Machine-learning estimates, not calculations

[ML-estimated HSE06] α-Al2O3, nearest-neighbor pair of a Co atom at an interstitial site and interstitial Cl (remark: shallow levels aren't counted): CBM-referenced depth of ε(+3/+2) = 5.96 eV
[surrogate HSE06] Hf0.5Zr0.5O2 in hafnia's polar orthorhombic form, with Hf and Zr in alternate (001) planes, N on O's site next to Si on Zr's site (remark: shallow levels aren't counted): +4/+3 thermodynamic level below the CBM = 4.07 eV